Estimates for ideal, clean interfaces

According to surrogate r2SCAN+rVV10, rhombohedral Bi4Se3 (0001)/orthorhombic NiSi (111) has an interface separation energy of 1.32 J m-2. At the surrogate r2SCAN+rVV10 level, Mn5Si3-type Y5Si3 (0001)/hexagonal NbSi2 (0001) shows an interface separation energy of 2.75 J m-2.